Estimates from a network trained on simulations for possibly hypothetical materials (not calculations):

crystal  space group  case  theory  result
BaZnNiF6  P-31c  at 300 K  ML-r2SCAN+U  κ_lat without phonon-isotope scattering 2.33 W m-1 K-1
KMn2FeO6  C2/m  at 300 K  ML-r2SCAN+U  κ_lat without phonon-isotope scattering 14.9 W m-1 K-1
Rh6WO12  R-3  -  ML-DFT-r2SCAN  direction-averaged phonon thermal conductivity of the isotopically pure crystal at 300 K from the Boltzmann transport equation with r2SCAN 17.8 W m-1 K-1
Sr5Tc2Ni7O20  No. 162  at a temperature of 300 K  ML-r2SCAN+U  κ_lat without phonon-isotope scattering 3.3 W m-1 K-1
Be3Cd2Te5  P4/mmm  -  ML-r2SCAN+rVV10  direction-averaged phonon thermal conductivity of the isotopically pure crystal at 300 K from the Boltzmann transport equation with r2SCAN 5.0 W m-1 K-1
Cs2Au3Sb3  No. 5  -  ML-r2SCAN+rVV10  direction-averaged phonon thermal conductivity of the isotopically pure crystal at 300 K from the Boltzmann transport equation with r2SCAN 0.35 W m-1 K-1
LiCdBO3  No. 2  at a temperature of 300 K  ML-DFT-r2SCAN  κ_lat without phonon-isotope scattering 6.0 W m-1 K-1
Ca2Sb2O7  Imma  at 300 K  ML-DFT-r2SCAN  κ_lat without phonon-isotope scattering 3.19 W m-1 K-1